Estimates for ideal, clean interfaces

P42/mnm Ti2N(210) on P213 CoSi(111) / ML-predicted r²SCAN+rVV10 / ideal work of separation: 4.4 J/m²
cubic YSe(100) on rock-salt NaI(100) / ML-predicted r²SCAN+rVV10 (remark: this method failed a lab check: work of separation) / ideal work of separation: 0.3 J/m²